Formula; Symmetry; Case; Theory; VBM depth below vacuum [eV]
orthorhombic LiAl2O2N(101); Pnnm, no. 58; from the bulk band edges; ML-r²SCAN; 6.00
monoclinic CaTi(PO4)2(201); C2/m, no. 12; from the bulk band edges; ML-HSE; 9.11
AlAsO4; P21/c; (100) surface, from the bulk band edges; ML-r2SCAN+U; 9.00
monoclinic Ga3Se4(001); P2, no. 3; from the bulk band edges; ML-HSE; 5.91
orthorhombic MgHgTe2(100); Pmn2_1, no. 31; from the bulk band edges; ML-r2SCAN+rVV10; 5.47
orthorhombic In2AlN3(100); Cmc2_1, no. 36; from the bulk band edges; ML-r²SCAN; 5.52
Rb2AgNbSe4; Fddd; (011) surface, from the bulk band edges; ML-HSE; 4.68
orthorhombic BaCa2Se3(010); Imm2, no. 44; from the bulk band edges; ML-r2SCAN+rVV10; 4.76
trigonal HgCdS2(11-20); P3m1, no. 156; from the bulk band edges; ML-r2SCAN+rVV10; 5.87
rhombohedral barium zinc tungstate(0001); R-3m, no. 166; from the bulk band edges; ML-r²SCAN; 4.67
Li4SrSi2S2; P-3m1; (01-12) surface, from the bulk band edges; ML-r2SCAN+rVV10; 3.35
triclinic C24H34N2O12(001); P-1, no. 2; from the bulk band edges; ML-HSE; 6.12
orthorhombic CsSeCSb(100); Pnma, no. 62; from the bulk band edges; ML-HSE; 4.42
cubic Gd3Sb5O12(310); I-43m, no. 217; from the bulk band edges; ML-r²SCAN; 5.68
tetragonal Li2YNpF8(103); I-4, no. 82; from the bulk band edges; ML-r²SCAN; 4.64
orthorhombic LiMgGaP2(100); Fdd2, no. 43; from the bulk band edges; ML-HSE; 5.17